These calculated values have been blurred a little, so none is exact

Formula & Space group & Case & Theory & E(-1/0) - E_VBM [eV] \\
\hline
ordered Hf0.5Zr0.5O2 & Pc & Ga-on-Hf substitution, ordered alloy structure & approximate HSE06 & 1.53 \\